| Crystal | Space group | System | Functional | Remark | Result |
|---|---|---|---|---|---|
| amorphous Si91Hf9 oxide | - | - | ML-r2SCAN+rVV10 | a learned potential made the glass | ΔEf -3.02 eV per atom |
| ordered Hf0.5Ti0.5O2 | P2/c | point defect Cr_Hf | ML-r2SCAN with HSE06 band edges | further charges may be stable | (1+/0) level relative to the valence band maximum 1.42 eV |
| Tl2SrTi2O6 | I4/mmm | (101) surface | ML-r²SCAN | - | ionisation energy 5.12 eV |
| IrSbSn | F-43m | (1 1 1) face | ML-r²SCAN | - | S adsorption energy (r2SCAN) -0.34 eV |
| Ba2SrMoO6 | Fm-3m | (110) surface, from the bulk band edges | ML-r²SCAN | - | ionisation energy 5.36 eV |
| MgMoO6Pt | P312 | (0001) face | ML-r²SCAN | - | ionisation energy 7.67 eV |
| Er3PdSn3 | C2/m | - | ML-r²SCAN | - | G 39.4 GPa |
| rhombohedral Sr2NBr(10-11)/cubic CsPbCl3(110) heterojunction, coincidence cell 2 | - | - | ML-r2SCAN+rVV10 with HSE06 band edges | - | band offset VBM(film) − VBM(substrate) 0.69 eV |
| solid solution of arsenic in copper at a temperature of 850 K | - | - | ML-r²SCAN | - | ΔG_seg at grain boundaries -0.58 eV |
| Bi2CoMnO6 | R3 | - | ML-r2SCAN+U, without spin-orbit coupling, over all directions | - | me* 0.91 mₑ |
| BiS6Sc3 | P21/m | neutral point defect Vac_Sc, Sc-rich growth conditions | ML-r2SCAN+rVV10 | - | formation energy E_f 7.93 eV |
| CdGaTe3Y | R3 | - | ML-r2SCAN+rVV10 | - | me* 0.62 mₑ |
| Fe2MnNb4O18Ti2 | C2 | - | ML-r2SCAN+U | - | average linear thermal expansion coefficient at 300 K 6.5 ×10⁻⁶ K⁻¹ |
| orthorhombic Cu2ZnSiS4(010) on cubic RbF(100) | - | - | ML-r2SCAN+rVV10 | this method failed a lab check | work of separation W_sep 0.28 J m⁻² |
| Sc8GeTe6Se8 | C2/c | - | ML-r2SCAN+rVV10 | - | ΔEf -1.51 eV per atom |
| AlO4Ta | C2/m | point defect Si_Al, growth conditions giving the lowest defect formation energy | ML-r2SCAN with HSE06 band edges | further charges may be stable | ΔHf (EF = E_VBM + Eg/2) -0.46 eV |